These calculated values have been blurred a little, so none is exact

approximate HSE06 predicts that Zn-site Cu with an adjacent Zn vacancy in the -3 charge state in zinc-blende ZnSe (remark: The guest and the vacancy have formal charges of one sign, so they may repel, and be kept together only by the definition) has an activation energy for migration (in all three dimensions) of 0.85 eV.
approximate r2SCAN gives the +2 state of diffusing Ni interstitials in Sc2O3 (bixbyite, unpaired electrons: 2) a diffusion barrier (in all three dimensions) of 1.92 eV.
approximate r2SCAN gives Br interstitial, q = +1 in SnO (P4/nmm) (tetragonal) a migration barrier (within the (0 0 1) plane) of 0.8 eV.
approximate HSE06 predicts that the +2 state of Be in interstitial configuration in GaP (zinc-blende) has a kinetic barrier to long-range diffusion (in all three dimensions) of 1.24 eV.
approximate HSE06 gives interstitial In in charge state +3 in MgO (Fm-3m) (rock-salt) (remark: In r2SCAN a form with the displaced host atom further from the guest, or the host further rearranged, lies up to 0.9 eV below the lowest compact form) a migration enthalpy (in all three dimensions) of 2.07 eV.
approximate r2SCAN gives Fe_int carrying total charge 0 in bulk 2H-WSe2 (unpaired electrons: 2) a rate-limiting migration barrier (within the (0 0 1) plane) of 0.67 eV.
approximate HSE06 predicts that the Sb interstitial [+5] in SrTiO3 (tetragonal) has a rate-limiting migration barrier (in all three dimensions) of 4.09 eV.
approximate r2SCAN gives interstitial W atoms, q = +6 in rhombohedral LiTaO3 (remark: In r2SCAN a form with the displaced host atom further from the guest, or the host further rearranged, lies up to 0.2 eV below the lowest compact form; In r2SCAN the search met a form with two or more host atoms on other elements' sites, 3.4 eV under the path's top; The lowest form's or the saddle's largest moves, in the smaller cell and then in HSE06, add up to over 0.8 Å, so HSE06's value is less sure) a migration barrier (in all three dimensions) of 4.24 eV.
approximate r2SCAN gives F hopping via vacancies in GeO2 (P42/mnm) (rutile, on O's site, paired with a vacancy of O, charge +1) a migration barrier (in all three dimensions) of 3.52 eV.
approximate HSE06 predicts that Br interstitial with charge +1 in zinc-blende GaAs has a hopping barrier for long-range diffusion (in all three dimensions) of 1.08 eV.
approximate r2SCAN gives Sn_i^+4 in Al2O3 (θ-phase) (remark: r2SCAN's barrier changed by +0.51 eV from the smaller supercell to the larger, so it may not be converged in the cell's size; In r2SCAN a form with the displaced host atom further from the guest, or the host further rearranged, lies up to 0.4 eV below the lowest compact form; The r2SCAN search in 100 sites also met a path whose top is at only about 1.6 eV) an activation energy for migration (along [0 0 1]) of 1.94 eV.
approximate r2SCAN gives He migration by the interstitial mechanism in BN (P63/mmc) (hexagonal, charge 0) an energy barrier for diffusion (excluding formation) (within the (0 0 1) plane) of 0.69 eV.
approximate r2SCAN gives the In interstitial carrying total charge +1 in GaN (wurtzite) (remark: In r2SCAN a form with the displaced host atom further from the guest, or the host further rearranged, lies up to 0.2 eV below the lowest compact form) an activation energy for migration (within the (0 0 1) plane) of 1.92 eV.
approximate r2SCAN gives Ru atom at an interstitial site with charge +2 in SiC (F-43m) (3C) a migration barrier (in all three dimensions) of 2.96 eV.
approximate r2SCAN predicts that S_i, q = +2 in Ga2O3 (β-phase) has a migration barrier (along [0 1 0]) of 0.36 eV.
approximate r2SCAN predicts that Mg interstitial with charge +2 in In2O3 (Ia-3) (bixbyite) has a hopping barrier for long-range diffusion (in all three dimensions) of 0.84 eV.
approximate r2SCAN predicts that migration of interstitial tin in Y3Al5O12 (Ia-3d) (garnet, charge +4) (remark: r2SCAN's barrier changed by -0.30 eV from the smaller supercell to the larger, so it may not be converged in the cell's size; In r2SCAN a form with the displaced host atom further from the guest, or the host further rearranged, lies up to 0.2 eV below the lowest compact form) has an energy barrier for diffusion (excluding formation) (in all three dimensions) of 1.28 eV.
approximate HSE06 predicts that Cl_O bound to a nearest-neighbour O vacancy [+1] in rhombohedral LaAlO3 (remark: The final single points moved r2SCAN's barrier by +0.20 eV, so it depends on the k-points, or on which electronic state a run finds) has a rate-limiting migration barrier (at least along [1 1 0]) of 3.43 eV.
approximate HSE06 predicts that interstitial Zn in charge state +2 in Si2N2O (orthorhombic) has a migration barrier (along [0 0 1]) of 0.62 eV.
approximate r2SCAN predicts that Nb(Ti) diffusing via V(Ti) in TiN (rock-salt) has a migration enthalpy (in all three dimensions) of 4.55 eV.
approximate r2SCAN gives Br migration by the interstitial mechanism in InGaAs2 (P-4m2) (ordered zinc-blende, charge -1) a rate-limiting migration barrier (within the (0 0 1) plane) of 0.53 eV.
approximate r2SCAN predicts that Ga on Ta moving with a neighbouring V_Ta in WC-type TaN has a migration barrier (within the (0 0 1) plane) of 3.49 eV.
approximate HSE06 gives vacancy-assisted Sc on Hf sites (with V_Hf) [-5] in monoclinic HfO2 (remark: The guest and the vacancy have formal charges of one sign, so they may repel, and be kept together only by the definition) a rate-limiting migration barrier (along [0 0 1]) of 2.13 eV.
approximate HSE06 gives the H interstitial in charge state +1 in ZnO (P63mc) (wurtzite) an energy barrier for diffusion (excluding formation) (in all three dimensions) of 0.91 eV.
approximate r2SCAN gives the -1 state of O-site N with an adjacent O vacancy in ZrSiO4 (I41/amd) (zircon-type) (remark: At the highest saddle the closed shell isn't the lowest electronic state) a migration barrier (in all three dimensions) of 4.28 eV.
approximate r2SCAN gives vacancy-mediated germanium diffusion in TiO2 (P42/mnm) (rutile, on Ti's site, paired with a vacancy of Ti, charge -4) a long-range migration barrier (along [0 0 1]) of 1.74 eV.
approximate r2SCAN gives Mo on the Ru site paired with a Ru vacancy in Ru (P63/mmc) (hcp) a rate-limiting migration barrier (in all three dimensions) of 2.19 eV.
approximate r2SCAN gives diffusing Co interstitials with charge +1 in CaF2 (fluorite-type, unpaired electrons: 2) a migration enthalpy (in all three dimensions) of 1.81 eV.
approximate r2SCAN predicts that Fe on interstitial sites, q = +1 in C (Fd-3m) (diamond-cubic, unpaired electrons: 1) has a migration barrier (in all three dimensions) of 1.55 eV.
approximate r2SCAN gives interstitial Sb with charge +1 in zinc-blende BAs a diffusion barrier (in all three dimensions) of 3.47 eV.
approximate r2SCAN predicts that the +2 state of Mg in interstitial configuration in Si (Fd-3m) (diamond-cubic) has a diffusion barrier (in all three dimensions) of 1.09 eV.
approximate r2SCAN predicts that Pd_Ir bound to a nearest-neighbour Ir vacancy in fcc Ir has a rate-limiting migration barrier (in all three dimensions) of 2.67 eV.